Estimates for ideal, clean interfaces

ML-predicted r2SCAN+rVV10 predicts that the Pb(111)/ZnWO4(010) (wolframite type) interface (remark: this method failed a lab check: a work of adhesion's change between two substrates) has a work of separation W_sep of 0.5 J/m^2.
ML-predicted r2SCAN+rVV10 gives C2/c Cu6Sn5(100) on R-3m SrZrN2(10-14) (remark: this method failed a lab check: work of separation) a work of separation W_sep of 1.3 J/m^2.
ML-predicted r2SCAN+rVV10 gives Pm-3m PdCu3(111) on Fd-3m ZrMo2(111) a work of separation W_sep of 4.2 J/m^2.
ML-predicted r2SCAN+rVV10 gives tetragonal SrS2(001) with a cubic AlSb(100) overlayer a work of separation W_sep of 2 J/m^2.
ML-predicted r2SCAN+rVV10 predicts that the Nb(110)/OsO2(110) (rutile type) interface (remark: this method has passed no lab check, and failed one on pairs that react) has a work of separation W_sep of 4.3 J/m^2.
ML-predicted r2SCAN+rVV10 predicts that Zn(0001) on Sr-ended SrSnO3(010) (orthorhombic perovskite structure) (remark: this method failed a lab check: a work of adhesion's change between two substrates) has a work of separation W_sep of 0.9 J/m^2.
ML-predicted r2SCAN+rVV10 gives the Mo(110)/Si-terminated V3Si(111) (A15 type) interface (remark: this method has passed no lab check, and failed one on pairs that react) a work of separation W_sep of 4.5 J/m^2.
ML-predicted r2SCAN+rVV10 predicts that cubic Li2S(110) with a cubic Cu3TaS4(110) overlayer has a work of separation W_sep of 0.8 J/m^2.
ML-predicted r2SCAN+rVV10 gives I4/mmm ZrAl3(001) on Pm-3m Pd3Sn(100) a work of separation W_sep of 5.3 J/m^2.
ML-predicted r2SCAN+rVV10 gives trigonal GeO2(10-10) with an orthorhombic SrCaSn(001) overlayer a work of separation W_sep of 2.5 J/m^2.
ML-predicted r2SCAN+rVV10 predicts that Pmn21 Cu2HgSiSe4(010) on Pnma SnS(100) has a work of separation W_sep of 0.3 J/m^2.
ML-predicted r2SCAN+rVV10 predicts that trigonal Se(10-10) with a rhombohedral TeO3(0001) overlayer has a work of separation W_sep of 1.5 J/m^2.
ML-predicted r2SCAN+rVV10 predicts that hexagonal PtSn(10-10) with a tetragonal Mo2N(100) overlayer has a work of separation W_sep of 2.3 J/m^2.
ML-predicted r2SCAN+rVV10 gives cubic Mg2Ge(111) with a cubic SrHg(100) overlayer (remark: this method failed a lab check: work of separation) a work of separation W_sep of 1.2 J/m^2.
ML-predicted r2SCAN+rVV10 gives Im-3m Ra(110) on P63mc InN(0001)B (remark: this method failed a lab check: work of separation) a work of separation W_sep of 2.4 J/m^2.
ML-predicted r2SCAN+rVV10 predicts that Pm-3m HfRu(100) on R-3 Y6WO12(10-11) (remark: this method failed a lab check: work of separation) has a work of separation W_sep of 2.3 J/m^2.
ML-predicted r2SCAN+rVV10 gives hexagonal Zn(0001) with a tetragonal IrO2(110) overlayer a work of separation W_sep of 2.1 J/m^2.
ML-predicted r2SCAN+rVV10 predicts that I4/mmm MoSi2(110) on Cmcm NiB(111) has a work of separation W_sep of 3.2 J/m^2.
ML-predicted r2SCAN+rVV10 predicts that tetragonal Ba2Nb5O9(001) with a tetragonal TaP(101) overlayer has a work of separation W_sep of 1.8 J/m^2.
ML-predicted r2SCAN+rVV10 predicts that cubic Tl2PtCl6(100) with a cubic V3Sb(100) overlayer (remark: this method failed a lab check: work of separation) has a work of separation W_sep of 1.7 J/m^2.
ML-predicted r2SCAN+rVV10 gives rhombohedral InF3(01-12) with a hexagonal WC(11-20) overlayer (remark: this method failed a lab check: work of separation) a work of separation W_sep of 2 J/m^2.
ML-predicted r2SCAN+rVV10 gives monoclinic Al2O3(100) with a hexagonal GaN(11-20) overlayer a work of separation W_sep of 0.4 J/m^2.
ML-predicted r2SCAN+rVV10 gives hexagonal La(0001) with a cubic ScS(100) overlayer a work of separation W_sep of 1.3 J/m^2.
ML-predicted r2SCAN+rVV10 gives cubic V(100) with an orthorhombic Ru2Si(001) overlayer a work of separation W_sep of 5 J/m^2.
ML-predicted r2SCAN+rVV10 gives the Sc(0001)/Si2N2O(010) (sinoite type) interface (remark: this method failed its lab check) a work of separation W_sep of 3.3 J/m^2.
ML-predicted r2SCAN+rVV10 gives P63/mmc Co(10-10) on C2/m CuAl(10-1) a work of separation W_sep of 3.9 J/m^2.
ML-predicted r2SCAN+rVV10 gives hexagonal YSi2(10-10) with a cubic Cu(100) overlayer a work of separation W_sep of 2.7 J/m^2.
ML-predicted r2SCAN+rVV10 predicts that monoclinic Ba2Bi2O5(10-1) with a rhombohedral Sb(0001) overlayer (remark: this method failed a lab check: work of separation) has a work of separation W_sep of 0.3 J/m^2.
ML-predicted r2SCAN+rVV10 predicts that cubic MgSe2(100) with a cubic PbSe(110) overlayer has a work of separation W_sep of 0.4 J/m^2.
ML-predicted r2SCAN+rVV10 predicts that orthorhombic Cu2CdGeS4(010) with a cubic CoSi2(111) overlayer (remark: this method failed a lab check: work of separation) has a work of separation W_sep of 1 J/m^2.
ML-predicted r2SCAN+rVV10 gives orthorhombic InI(111) with a hexagonal Mg(10-10) overlayer (remark: this method failed a lab check: work of separation) a work of separation W_sep of 0.6 J/m^2.
ML-predicted r2SCAN+rVV10 gives P6/mmm MgB2(0001) on Pm-3m ErMg(110) a work of separation W_sep of 4.4 J/m^2.